Output of a DFT surrogate for possibly hypothetical materials (not calculations)

ML-r2SCAN+rVV10 gives R-3m PtTe(0001) on a R-3m KDyS2(10-14) substrate (remark: this method failed a lab check) a W_sep of 0.4 J m⁻².
ML-r2SCAN+rVV10 predicts that Cmcm Sr2Ta2O7(010) on a Pnma YScO3(001) substrate (remark: this method failed a lab check) has a W_sep of 1.2 J m⁻².
ML-r2SCAN+rVV10 predicts that Pnma GeS(100) on a F-43m AlP(110) substrate (remark: this method failed a lab check) has a W_sep of 0.5 J m⁻².
ML-r2SCAN+rVV10 gives P3121 Se(10-10) on P63mc ZnS(0001)A (remark: this method failed a lab check) a W_sep of 0.4 J m⁻².
ML-r2SCAN+rVV10 predicts that P63mc ZnO(11-20) on a Pm-3m RuAl(100) substrate (remark: this method failed a lab check) has a W_sep of 3.0 J m⁻².
ML-r2SCAN+rVV10 predicts that Cmcm TaB(010) on P42/mnm SnO2(100) (remark: this method failed a lab check) has a W_sep of 4.4 J m⁻².
ML-r2SCAN+rVV10 predicts that Fddd Ag2SeO4(001) on a C2/m NbTe2(20-1) substrate (remark: this method failed a lab check) has a W_sep of 0.5 J m⁻².
ML-r2SCAN+rVV10 gives P41212 TeO2(101) on P-3m1 ZrSe2(0001) (remark: this method failed a lab check) a W_sep of 0.2 J m⁻².
ML-r2SCAN+rVV10 predicts that Immm Na2PtO2(010) on Pbam PbZrO3(100) (remark: this method failed a lab check) has a W_sep of 0.9 J m⁻².
ML-r2SCAN+rVV10 predicts that Pnma Pt3Ge2(001) on a Pmn21 Cu2HgSiS4(010) substrate (remark: this method failed a lab check) has a W_sep of 0.8 J m⁻².
ML-r2SCAN+rVV10 predicts that I4/mmm Gd2BiO2(001) on P42/mnm GeO2(100) (remark: this method failed a lab check) has a W_sep of 3.1 J m⁻².
ML-r2SCAN+rVV10 gives Pnna GeAsSe(001) on a Pnma Sr2Si(001) substrate (remark: this method failed a lab check) a W_sep of 1.0 J m⁻².